# Output of a DFT surrogate for real and hypothetical materials (not first-principles results)

| Compound | Functional | Free energy of segregation to grain boundaries [eV] |
|---|---|---|
| Pt(V) alloy at 550 K | ML-r2SCAN | 0.00 |
| Ni(Au) alloy at 650 K | ML-r2SCAN | -0.61 |